Estimated by a model fitted to DFT

Crystal, Symmetry, System, Functional, Result
4H-SiC, -, Si-site Fe paired with Si-site Ti, ML-HSE06, pair binding energy (positive = bound) for neutral pair from neutral constituents 0.23 eV
polar orthorhombic HfO2, "Pca21, No. 29", Hf-site Zr paired with a Fe interstitial, ML-estimated HSE06, pair binding energy (positive = bound) for Fermi level at the host's own trapped hole's level 0.05 eV
wurtzite GaN, P63mc, Si on N's site next to a vacancy of N, ML-HSE06, pair binding energy (positive = bound) for neutral pair from neutral constituents 2.62 eV
rutile GeO2, -, Ge-site Cd paired with Ge-site Ga, ML-estimated HSE06, pair binding energy (positive = bound) for Cd_Ge²⁻ + Ga_Ge⁻ ⇌ (Cd_Ge-Ga_Ge)³⁻ -0.81 eV
BN, "F-43m, No. 216", B-site Ta paired with B-site Ti, estimated HSE06, pair binding energy (positive = bound) for Ta_B⁻ + Ti_B⁻ ⇌ (Ta_B-Ti_B)²⁻ 1.54 eV
alpha-Al2O3, -, Al-site Fe paired with a native O interstitial, ML-estimated HSE06, pair binding energy (positive = bound) for Fe_Al⁻ + O_i²⁻ ⇌ (Fe_Al-O_i)³⁻ -0.06 eV
Si, -, substitutional As impurity paired with a Co interstitial, estimated HSE06, pair binding energy (positive = bound) for As_Si⁺ + Co_i⁰ + e⁻ ⇌ (As_Si-Co_i)⁰ 0.22 eV
AlN, -, Al-site Hf paired with Al-site Mn, estimated HSE06, pair binding energy (positive = bound) for Hf_Al⁰ + Mn_Al⁻ ⇌ (Hf_Al-Mn_Al)⁻ 0.55 eV
alpha-quartz SiO2, -, O-site F paired with a Li interstitial, ML-HSE06, pair binding energy (positive = bound) for F_O⁻ + Li_i⁺ ⇌ (F_O-Li_i)⁰ 1.76 eV
GaAs, -, As-site F paired with As-site N, estimated HSE06, pair binding energy (positive = bound) for neutral pair from neutral constituents 0.5 eV
diamond (C), -, substitutional As impurity paired with a Cl interstitial, ML-HSE06, pair binding energy (positive = bound) for neutral pair from neutral constituents 2.28 eV
beta-Si3N4, -, Si-site Al paired with Si-site Sr, surrogate HSE06, pair binding energy (positive = bound) for Fermi energy at the conduction band edge -1.17 eV